Values estimated by a neural network.

1. LaTe(100)/LaCuOSe(102) Schottky contact: ML-r2SCAN+rVV10 with HSE06 band edges (remark: this method failed a lab check) Schottky barrier to the conduction band 0.8 eV